Read every value below as a machine-learned estimate of what the stated method would give, not as a calculation or measurement. Some random noise has been added.

For the segregation energy (minimum dopant energy over interface sites minus its energy within the semiconductor) of the ErSi/Ge(110) heterointerface hosting the Mg-on-Ge substitution (remark: an idealized interface), surrogate r2SCAN yields -0.97 eV.
This section concerns a film of Al(111) on SrF2(110) (fluorite structure) with Cr at 7.1 atoms per nm² at the interface (remark: this method failed a lab check: a work of adhesion's change between two substrates), whose relaxed interfacial work of separation in surrogate r2SCAN+rVV10 is 0.5 J/m².
Note on a defect pair in SiGe (F-43m) with substitutional N on the Si site next to the Ga-on-Si substitution (remark: all defects neutral): defect-defect binding energy with surrogate HSE06 is 1.6 eV.
Evaluating the interface segregation energy for Ni at an interstitial site at the junction of IrGe and Si(111) (remark: an idealized interface) with surrogate r2SCAN gives about -1.3 eV.
If surrogate HSE06 is used for an extra B atom between lattice sites paired with Ti on the Sn sublattice at nearest-neighbour distance in litharge-type SnO, the resulting pairing energy (isolated neutral defects minus neutral pair, positive if bound) is 0.6 eV.
What does surrogate HSE06 give for the binding energy (drop in energy from two distant neutral defects to one neutral pair) of the first-neighbour pair formed by a single Mg atom replacing Si and Ba on the Ge sublattice in SiGe? 1.9 eV.
This section concerns the In(101)/C-ended W2C(110) (ζ-Fe2N structure) boundary decorated with an amount of S equivalent to 0.44 ML (remark: not checked against measurements), whose work of adhesion (energy per area to part the interface into relaxed surfaces, leaving the impurity where the energy is lower) in surrogate r2SCAN is 0.9 J/m2.
According to surrogate r2SCAN, the dopant segregation energy for the Fe interstitial at the interface that Si(001) forms with amorphous Ga0.9Al0.1O1.5 (remark: an idealized interface; a learned potential made the glass) equals 0.00 eV.
Note that the surrogate HSE06 total binding energy for a dopant-vacancy complex of composition B2Ge2V in Si (remark: all defects neutral) is 2.15 eV.
